Estimates for ideal, clean interfaces

Within ML-r²SCAN+rVV10, a film of Hf3Ge2(110) on InTe(110) is found to have a W_sep of 1.89 J m⁻².
Within ML-r²SCAN+rVV10, a film of Ni3B(010) on TiAl(101) is found to have a W_sep of 5.14 J m⁻².
Within ML-r²SCAN+rVV10, Fm-3m Na2Se(111) on R-3m RbHoSe2(10-14) is found to have a W_sep of 0.42 J m⁻².
Within ML-r²SCAN+rVV10, Fm-3m Au(100) on P-3m1 Sc2C(01-11) is found to have a W_sep of 2.85 J m⁻².
Within ML-r²SCAN+rVV10, Ag(001) on Y-terminated YB2(11−21) (remark: this method has passed no lab check, and failed one on pairs that react) is found to have a W_sep of 1.93 J m⁻².
Within ML-r²SCAN+rVV10, a film of CaO(100) on trigonal GeO2(01-11) is found to have a W_sep of 1.29 J m⁻².
a film of Ho(10-10) on Cr5B3(001) was studied in ML-r²SCAN+rVV10, where its W_sep equals 4.25 J m⁻².
Within ML-r²SCAN+rVV10, a film of YRh2(110) on GeAsSe(001) (remark: this method failed a lab check: work of separation) is found to have a W_sep of 1.98 J m⁻².
a film of NiAl(110) on YPt3(111) was studied in ML-r²SCAN+rVV10, where its W_sep equals 3.39 J m⁻².
I41/a CaMoO4(001) on C2221 Y3TaO7(010) was studied in ML-r²SCAN+rVV10, where its W_sep equals 1.09 J m⁻².
Within ML-r²SCAN+rVV10, a film of MoP(0001) on CuInS2(101) (remark: this method failed a lab check: work of separation) is found to have a W_sep of 3.25 J m⁻².
P6422 TaSi2(10-10) on Fm-3m Ba2MgWO6(110) was studied in ML-r²SCAN+rVV10 (remark: this method failed a lab check: work of separation), where its W_sep equals 1.94 J m⁻².
Within ML-r²SCAN+rVV10, a film of Ru2B3(10-10) on ZrH2(101) is found to have a W_sep of 3.65 J m⁻².
Within ML-r²SCAN+rVV10, a film of ZnSnF6(01-12) on MgNb2O6(100) is found to have a W_sep of 0.67 J m⁻².
a film of In(110) on TlBiTe2(10-14) was studied in ML-r²SCAN+rVV10 (remark: this method failed a lab check: work of separation), where its W_sep equals 0.63 J m⁻².
Cd(0001) on LaPO4(001) was studied in ML-r²SCAN+rVV10 (remark: this method failed a lab check: a work of adhesion's change between two substrates), where its W_sep equals 0.43 J m⁻².
P-62m Pt2Ge(11-21) on Pm-3m BaMoO3(111) was studied in ML-r²SCAN+rVV10, where its W_sep equals 3.1 J m⁻².
Within ML-r²SCAN+rVV10, a film of Ni3Se2(01-12) on ThCl4(101) (remark: this method failed a lab check: work of separation) is found to have a W_sep of 0.32 J m⁻².
Within ML-r²SCAN+rVV10, a film of Pt2Ge(10-10) on InP(110) (remark: this method failed a lab check: work of separation) is found to have a W_sep of 1.86 J m⁻².
Within ML-r²SCAN+rVV10, a film of Nb3Te(110) on Sc2S3(001) (remark: this method failed a lab check: work of separation) is found to have a W_sep of 2 J m⁻².
a film of LaGa2(0001) on MgI2(0001) was studied in ML-r²SCAN+rVV10 (remark: this method failed a lab check: work of separation), where its W_sep equals 0.72 J m⁻².
Within ML-r²SCAN+rVV10, P4mm PbTiO3(210) on Pnma ThS2(100) is found to have a W_sep of 1.25 J m⁻².
Within ML-r²SCAN+rVV10, a film of Ti2AlN(10-10) on HfMo2(110) is found to have a W_sep of 2.98 J m⁻².
Within ML-r²SCAN+rVV10, K(110) on TaB(101) (remark: this method has passed no lab check, and failed one on pairs that react) is found to have a W_sep of 1.04 J m⁻².
Within ML-r²SCAN+rVV10, a film of Ga(001) on LiO(10-12) (remark: this method failed a lab check: work of separation) is found to have a W_sep of 1.18 J m⁻².
a film of NiSi2(111) on Ti4O5(101) was studied in ML-r²SCAN+rVV10, where its W_sep equals 3.31 J m⁻².
a film of Ti2InN(0001) on NbSb2(001) was studied in ML-r²SCAN+rVV10, where its W_sep equals 3.98 J m⁻².
a film of LaTe(100) on LiAlSi(110) was studied in ML-r²SCAN+rVV10 (remark: this method failed a lab check: work of separation), where its W_sep equals 0.85 J m⁻².
Within ML-r²SCAN+rVV10, a film of Cu2SnTe3(010) on LaOBr(001) (remark: this method failed a lab check: work of separation) is found to have a W_sep of 0.21 J m⁻².
Within ML-r²SCAN+rVV10, a film of Ni3S2(21-31) on tetragonal YSi2(103) is found to have a W_sep of 1.32 J m⁻².
Within ML-r²SCAN+rVV10, a film of AuZn(110) on W5Si3(110) is found to have a W_sep of 3.2 J m⁻².
Ce(001) on SnO2(101) was studied in ML-r²SCAN+rVV10 (remark: this method failed a lab check: a work of adhesion's change between two substrates), where its W_sep equals 6.24 J m⁻².